Rough figures, taken from calculations and perturbed at random

{"compound": "o-HfO2", "space_group": "Pca2_1, orthorhombic", "system": "nearest-neighbor H_i–Ti_Hf pair", "method": "approximate HSE06", "complex binding energy for Ti_Hf (q = +1) + H_i (q = +1) → (Ti_Hf–H_i) (q = +2) (positive if bound) [eV]": 0.12}
{"compound": "wurtzite AlN", "space_group": "P63mc", "system": "Ga on Al's site next to Li on Al's site", "method": "approximate HSE06", "complex binding energy for Ga_Al (q = 0) + Li_Al (q = -2) → (Ga_Al–Li_Al) (q = -2) (positive if bound) [eV]": -0.2}
{"compound": "θ-Al2O3", "space_group": "C2/m", "system": "Si on Al's site next to Si on Al's site", "method": "approximate HSE06", "complex binding energy for Fermi energy at the valence band edge (positive if bound) [eV]": -0.39}
{"compound": "4H-SiC", "space_group": "P63mc", "system": "Mg on Si's site next to Ti on Si's site", "method": "approximate HSE06", "E_c − ε(-/2-) [eV]": 2.3}
{"compound": "wurtzite GaN", "system": "nearest-neighbor Sc_Ga–As_N pair", "method": "approximate HSE06", "complex binding energy for Fermi energy at the conduction band edge (positive if bound) [eV]": 0.07}